Approximate values from a learned model (not simulated directly)

* monoclinic La2O2(SO4) (C2/c), (1 1 1) face: ML-DFT (r2SCAN) γ_surf 0.71 J/m²